Calculated results with some random noise added

When a Mg substitutional on Hf adjacent to a vacancy on the O sublattice (Mg_Hf–V_O) in HfO2 (hafnium oxide) in No. 29 is calculated with approximate hybrid DFT (HSE06) (remark: the host may rearrange around Mg_Hf–v_O(+2); the host may rearrange around Mg_Hf(0)), the binding energy (positive if they attract) (Mg_Hf(0) + v_O(+2) → Mg_Hf–v_O(+2)) is 1.97 eV.